Within ML-hybrid DFT (HSE06), La on Sr's site in SrNH in Pnma (remark: further charges may be stable) is found to have a (+1/0) charge transition level above the VBM of 3.2 eV.

Within ML-DFT (r2SCAN), Pb2SiHf4O12 in P2_1/c, no. 14 is found to have an estimated E_g of 3.7 eV.